Surrogate-model predictions for known or invented materials (not simulated directly).

We ran ML-DFT-r2SCAN on Au1 F1 Nb6 in Pm-3 and found that its bulk modulus B0 is 192 GPa.
We ran ML-r2SCAN+rVV10 on PbGe2O6 in P-31m and found that its bulk modulus B0 is 198 GPa.